Estimated by a model fitted to DFT

Formula	Theory	Remark	Result
TbTe (100)/Ba2ZnN2 (101) interface	ML-predicted r²SCAN+rVV10	this method failed a lab check: work of separation	work of interfacial separation 0.81 J/m^2
SiO2 (101) [P4_12_12]/Ge2Sb2Te5 (0001) interface	ML-predicted r²SCAN+rVV10	-	work of interfacial separation 0.68 J/m^2
P-6m2 WN(10-10) on C2/m CoGe(001)	ML-predicted r²SCAN+rVV10	-	work of interfacial separation 2.32 J/m^2
Cr (100)/LiPb (11-20) interface	ML-predicted r²SCAN+rVV10	-	work of interfacial separation 1.85 J/m^2
Pm-3m Pd3Sn(110) on Pm-3m Sc3InN(110)	ML-predicted r²SCAN+rVV10	-	work of interfacial separation 3.64 J/m^2
TaNi2 (001)/ErSb (100) interface	ML-predicted r²SCAN+rVV10	-	work of interfacial separation 2.78 J/m^2
Ti2O (0001)/YSb (100) interface	ML-predicted r²SCAN+rVV10	-	work of interfacial separation 2.31 J/m^2
Fd-3m HfMo2(100) on Fm-3m MnSe(100)	ML-predicted r²SCAN+rVV10	this method failed a lab check: work of separation	work of interfacial separation 2.78 J/m^2
Li(110) on Sr-ended SrMoO3(001) (cubic perovskite structure)	ML-predicted r²SCAN+rVV10	this method has passed no lab check, and failed one on pairs that react	work of separation (WoS) 1.06 J/m^2
Pnnm CrB4(101) on Fd-3m YRh2(100)	ML-predicted r²SCAN+rVV10	-	work of interfacial separation 3.94 J/m^2
Cu3Sn (001)/BaCO3 (001) interface	ML-predicted r²SCAN+rVV10	this method failed a lab check: work of separation	work of interfacial separation 0.47 J/m^2
Rh (001) bonded to Pd2Si (0001)	ML-predicted r²SCAN+rVV10	this method has passed no lab check, and failed one on pairs that react	work of separation (WoS) 3.73 J/m^2
Pm-3m TmIn3(100) on P42/mnm Ti2N(111)	ML-predicted r²SCAN+rVV10	-	work of interfacial separation 2.89 J/m^2
Pnma Ru4Si3(001) on P-421m BaS3(100)	ML-predicted r²SCAN+rVV10	this method failed a lab check: work of separation	work of interfacial separation 1.79 J/m^2
TiN (001) bonded to LaGaO3 (100)	ML-predicted r²SCAN+rVV10	this method failed a lab check: a work of adhesion's change between two substrates	work of separation (WoS) 1.79 J/m^2
I4/mmm La2BiO2(101) on Pmn21 Cu2ZnSiS4(010)	ML-predicted r²SCAN+rVV10	this method failed a lab check: work of separation	work of interfacial separation 0.71 J/m^2
Ta2N (10-10)/TaIr3 (111) interface	ML-predicted r²SCAN+rVV10	-	work of interfacial separation 4.92 J/m^2
hexagonal La (0001)/ZrCl2 (0001) interface	ML-predicted r²SCAN+rVV10	this method failed a lab check: work of separation	work of interfacial separation 0.38 J/m^2
Sr (10-11)/RbTbS2 (10-14) interface	ML-predicted r²SCAN+rVV10	this method failed a lab check: work of separation	work of interfacial separation 0.89 J/m^2
RaF2 (111)/hexagonal BN (0001) interface	ML-predicted r²SCAN+rVV10	-	work of interfacial separation 0.65 J/m^2
P63/mmc LaSeF(0001) on P63/mmc WS2(0001)	ML-predicted r²SCAN+rVV10	-	work of interfacial separation 0.23 J/m^2
TiAl (001)/Li (100) interface	ML-predicted r²SCAN+rVV10	-	work of interfacial separation 2.25 J/m^2
F-43m LiAlSi(100) on F-43m InP(100)	ML-predicted r²SCAN+rVV10	-	work of interfacial separation 3.27 J/m^2
Sr (001) bonded to Al-terminated AlB2 (0001)	ML-predicted r²SCAN+rVV10	this method has passed no lab check, and failed one on pairs that react	work of separation (WoS) 1.41 J/m^2
ZrW2 (110)/Ca2Nb2O7 (110) interface	ML-predicted r²SCAN+rVV10	this method failed a lab check: work of separation	work of interfacial separation 1.99 J/m^2
InN (11-20)/LaCuO2 (01-12) interface	ML-predicted r²SCAN+rVV10	-	work of interfacial separation 1.04 J/m^2
LuMg (100)/hexagonal MoTe2 (0001) interface	ML-predicted r²SCAN+rVV10	this method failed a lab check: work of separation	work of interfacial separation 1.39 J/m^2
Ta3AlC2 (0001)/Ag2BaSnS4 (010) interface	ML-predicted r²SCAN+rVV10	this method failed a lab check: work of separation	work of interfacial separation 2.7 J/m^2
P63/mmc Cr2AlC(10-10) on I-42d ZnSnP2(101)	ML-predicted r²SCAN+rVV10	this method failed a lab check: work of separation	work of interfacial separation 1.58 J/m^2
SrMg (100)/Ca (100) interface	ML-predicted r²SCAN+rVV10	-	work of interfacial separation 1.14 J/m^2
Pd3Sn (100)/ErMg (110) interface	ML-predicted r²SCAN+rVV10	-	work of interfacial separation 3.9 J/m^2
Be (0001) bonded to VB (111)	ML-predicted r²SCAN+rVV10	this method has passed no lab check, and failed one on pairs that react	work of separation (WoS) 4.33 J/m^2